Estimates for ideal, clean interfaces

formula, theory, remark, work of separation (WoS) [J m⁻²]
Ti₃InN(110) grown on FeSe₂(010), ML-r2SCAN+rVV10, this method failed a lab check: work of separation, 3.2